Surrogate-model predictions

[ML-predicted DFT-HSE06] β-Ga2O3 (space group C2/m), interstitial Co next to interstitial O: pairing energy (energy released on pairing) for EF = Ev + Eg/2 = 0.26 eV